Estimated by a model fitted to DFT

Formula & Method & Ideal work of separation (W_sep) [J/m²] \\
\hline
Fm-3m RbF(100) on Fm-3m SnTe(100) & ML-estimated r²SCAN+rVV10 & 0.25 \\
tetragonal Ba2CaWO6(110)/tetragonal CaHI(001) junction & ML-estimated r²SCAN+rVV10 & 0.33 \\